## Mn2Zn17Pt10Rh17 (Cm, #8), (20-1)-oriented surface
ML-r2SCAN results
surface energy: 1.8 J m-2